Estimates from a network trained on simulations for materials that may not exist (not first-principles results):

ML-HSE06 gives the monoclinic ZnMn₄O₈ (20-1) surface [C2/m, No. 12] (from the bulk band edges) an ionization energy of 6.61 eV.
ML-HSE06 predicts that the triclinic Sr₂Y₂O₅ (100) surface [P1, No. 1] (from the bulk band edges) has an ionization energy of 4.90 eV.
ML-r2SCAN predicts that the monoclinic CaNbF₇ (010) surface [P2₁/m, No. 11] (from the bulk band edges) has an ionization energy of 10.09 eV.
ML-r2SCAN gives the (101) surface of Ba3La2TaTi3NO13 [P-1] (from the bulk band edges) an ionization energy of 4.57 eV.
ML-r2SCAN predicts that the (001) surface of molybdomenite (lead selenite) (from the bulk band edges) has an ionization energy of 5.92 eV.
ML-r2SCAN gives the (001) surface of LiNd2AlZn2Se3S4 [C2] (from the bulk band edges) (remark: 4f levels left out) an ionization energy of 6.08 eV.
ML-r2SCAN gives the (21-30) surface of CsRbO2 [P-62m] (from the bulk band edges) an ionization energy of 2.02 eV.
ML-HSE06 predicts that the tetragonal Mg₄Zr₃S₁₀ (001) surface [I4/mmm, No. 139] (from the bulk band edges) has an ionization energy of 6.14 eV.
ML-HSE06 gives the rhombohedral Ho₃GaO₆ (10-11) surface [R-3, No. 148] (from the bulk band edges) (remark: 4f levels left out) an ionization energy of 6.62 eV.
ML-r2SCAN predicts that the tetragonal LaZn₂VN₄ (102) surface [I-42m, No. 121] (from the bulk band edges) has an ionization energy of 4.13 eV.
ML-r2SCAN gives the orthorhombic SVN₃ (010) surface [Pna2₁, No. 33] (from the bulk band edges) an ionization energy of 5.87 eV.
ML-r2SCAN gives the tetragonal YScAl₂O₆ (112) surface [I4₁/a, No. 88] (from the bulk band edges) an ionization energy of 7.16 eV.
ML-r2SCAN predicts that the tetragonal K₅Fe₈S₁₀ (312) surface [I4/m, No. 87] (from the bulk band edges) has an ionization energy of 3.77 eV.
ML-HSE06 predicts that the (110) surface of CdB4C2SeN2 [P-1] (from the bulk band edges) has an ionization energy of 5.54 eV.
ML-HSE06 predicts that the cubic Cu₃NbTe₄ (100) surface [P-43m, No. 215] (from the bulk band edges) has an ionization energy of 4.76 eV.
ML-HSE06 predicts that the cubic CsRbNaPO₄ (210) surface [P2₁3, No. 198] (from the bulk band edges) has an ionization energy of 5.32 eV.
ML-r2SCAN gives the orthorhombic Mn₃SiO₈ (100) surface [Immm, No. 71] (from the bulk band edges) an ionization energy of 7.72 eV.
ML-HSE06 predicts that the tetragonal TlAlAs₂ (112) surface [P-4m2, No. 115] (from the bulk band edges) has an ionization energy of 5.17 eV.
ML-r2SCAN gives the (010) surface of Mg15ZnSe8S8 [Fmm2] (from the bulk band edges) an ionization energy of 6.50 eV.
ML-HSE06 predicts that the triclinic Na₄Sr₄Y₃ScTe₁₂ (001) surface [P-1, No. 2] (from the bulk band edges) has an ionization energy of 4.02 eV.
ML-r2SCAN predicts that the triclinic Sr₄NbCu₃NO₈ (101) surface [P1, No. 1] (from the bulk band edges) has an ionization energy of 3.52 eV.
ML-r2SCAN+rVV10 predicts that the triclinic C₁₈F₁₆CdN₁₄O₂ (212) surface [P-1, No. 2] (from the bulk band edges) has an ionization energy of 7.23 eV.
ML-HSE06 predicts that the triclinic C₄H₁₂SrO₁₀ (032) surface [P-1, No. 2] (from the bulk band edges) has an ionization energy of 7.40 eV.
ML-r2SCAN+U predicts that the (101) surface of Tm2CuO4 [Cmce] (from the bulk band edges) (remark: 4f levels left out) has an ionization energy of 5.64 eV.
ML-r2SCAN+rVV10 predicts that the (-111) surface of Cr3FeAg3PbCl4O12 [P-1] (from the bulk band edges) has an ionization energy of 6.73 eV.
ML-r2SCAN+rVV10 gives the tetragonal Na₂HgGeTe₄ (110) surface [I-42m, No. 121] (from the bulk band edges) an ionization energy of 4.18 eV.
ML-HSE06 gives the (001) surface of K2TiAs2 [Ibam] (from the bulk band edges) an ionization energy of 2.63 eV.
ML-HSE06 gives the (001) surface of BaMgSiS4 [P21/m] (from the bulk band edges) an ionization energy of 4.23 eV.
ML-r2SCAN+rVV10 predicts that the (310) surface of tetragonal MoO(OH) [I4/m, No. 87] (from the bulk band edges) has an ionization energy of 5.02 eV.
ML-HSE06 predicts that the (110) surface of K3VSe4 [I-43m] (from the bulk band edges) has an ionization energy of 4.51 eV.
ML-r2SCAN+rVV10 gives the monoclinic Sr₂Sn₂As₃P (001) surface [C2, No. 5] (from the bulk band edges) an ionization energy of 3.91 eV.
ML-HSE06 predicts that the (110) surface of Sr2GeO3Cl2 [I4/m] (from the bulk band edges) has an ionization energy of 8.20 eV.